Estimated by a model fitted to DFT

surrogate HSE06 run on monoclinic ZrO2, extra F atom between lattice sites directly beside the Zn_Zr substitutional defect finished: binding energy at E_F = mid-gap = -0.03 eV
ML-predicted HSE06 run on zinc-blende GaP (F-43m), one Si atom in place of a host Ga atom paired with an extra Co atom between lattice sites at nearest-neighbour distance finished: binding energy (positive if they attract) (between neutral defects) = 0.66 eV
ML-HSE06 run on α-Al2O3 (R-3c), substitutional Hf on the Al sublattice beside Ca substituting for Al finished: neutral-state association energy = 6.5 eV
ML-estimated HSE06 run on wurtzite AlN (P63mc), Se in place of one N atom paired with interstitial Mn finished: binding energy for Se_N(+1) + Mn_i(+2) → Se_N–Mn_i(+3) = -1.09 eV
estimated HSE06 run on 3C-SiC, single As atom replacing Si and Ge substituting for Si on neighbouring sites finished: charge-neutral pair binding energy = -0.05 eV
ML-estimated HSE06 run on wurtzite GaN (P63mc), Ga_N-Mn_Ga complex finished: pair binding energy for a Fermi level at the valence band's top = 0.91 eV
ML-HSE run on β-Ga2O3 (C2/m), Al on Ga's site next to interstitial vanadium (V, which isn't a vacancy) finished: binding energy of the complex (positive if bound) for (Al_Ga–vanadium_i) (q = +1) formed from Al_Ga (q = 0) + vanadium_i (q = +1) = 0 eV
surrogate HSE06 run on bixbyite In2O3 (Ia-3), nearest-neighbour configuration of the O vacancy and Ga at a site normally held by In finished: binding energy for all-neutral constituents = 0.41 eV
ML-estimated HSE06 run on HfO2 (Pca21), nearest-neighbor pair of an extra, interstitial hydrogen atom and arsenic at a hafnium site finished: stabilization energy of the pair in As_Hf(-3) + H_i(-1) → As_Hf–H_i(-4) = 0.44 eV
ML-HSE06 hybrid DFT run on silicon, interstitial C paired with interstitial vanadium finished: E_bind (energy released on pairing) for C_{i}^{×} + vanadium_{i}^{×} -> (C_{i}-vanadium_{i})^{×} = 2.29 eV
ML-estimated DFT-HSE06 run on diamond (C), defect pair of a substitutional Mg dopant and a substitutional vanadium dopant finished: complex binding energy for Fermi energy at the conduction band edge (> 0 is attractive) = 0.62 eV
ML-predicted HSE06 run on zinc-blende InP, substitutional B on the In site and one Ga atom in place of a host P atom side by side finished: binding energy of the 0 complex = 0.68 eV
ML-predicted HSE06 run on zinc-blende ZnSe, complex of substitutional C on the Zn sublattice and an O_i interstitial finished: pair binding energy at total charge +2 = 0.65 eV
ML-estimated HSE06 run on quartz (SiO2) (P3221), interstitial K beside a P_Si substitution finished: binding energy associated with P_Si(-1) + K_i(+1) → P_Si–K_i(0) = 2.17 eV
ML-predicted HSE06 run on wurtzite ZnO, lanthanum in place of one zinc atom beside copper replacing a zinc atom finished: binding energy at E_F = mid-gap = 0.16 eV
surrogate HSE06 run on zircon, ZrSiO4, nearest-neighbour pair of substitutional Zn on the Si site and Zn occupying one Si site finished: binding energy (positive if they attract) (between neutral defects) = 1.04 eV
ML-HSE06 run on rutile SnO2, one Nb atom in place of a host Sn atom and the Ca-on-Sn substitution side by side finished: binding energy (Fermi level at the valence band's top) = 0.25 eV
ML-HSE06 run on rhombohedral LaAlO3 (R-3c), 1NN complex of Mg on the La sublattice with an extra C atom between lattice sites finished: reaction energy gain for Mg_La(-1) + C_i(+4) → Mg_La–C_i(+3) = 2.37 eV
ML-predicted HSE06 run on rutile GeO2, nearest-neighbour pair of an extra H atom between lattice sites and one Sc atom in place of a host Ge atom finished: pair binding energy at total charge +1 = 0.49 eV
ML-predicted HSE06 run on tungstenite (WS2) (P63/mmc), complex of Ca on the W site and Se substituting for S finished: binding energy evaluated at the conduction band's bottom = -0.07 eV
ML-estimated HSE06 run on sinoite (Si2N2O), tellurium atom occupying a nitrogen site next to a copper interstitial finished: binding energy (positive if they attract) (Te_N(+1) + Cu_i(+2) → Te_N–Cu_i(+3)) = -1.12 eV
ML-estimated HSE06 run on alpha-SnO (P4/nmm), nearest-neighbour configuration of the P-on-Sn substitution and the Ga-on-O substitution finished: binding energy (positive if they attract) (between neutral defects) = 1.9 eV